monoclinic Sn₂ZrMg₂Se₈ in Cc was studied in ML-HSE06, where its predicted band gap equals 1.24 eV. Within ML-r²SCAN, cubic Bi₄La₆O₁₂Te₃ in Fd3̄m (at 300 K) is found to have an isotopically pure lattice thermal conductivity of 1.82 W/(m K). Within ML-r²SCAN, Cl in an hcp Co matrix (T = 550 K) is found to have a free energy of segregation to grain boundaries of -1.12 eV. β-Al1.5Ga0.5O3/β-AlIn0.25Ga0.75O3 on β-Ga2O3(001) was studied in an ML model of a dielectric-dependent hybrid with spin–orbit coupling (remark: this method failed a lab check), where its electron barrier from the first layer into the second equals -0.73 eV.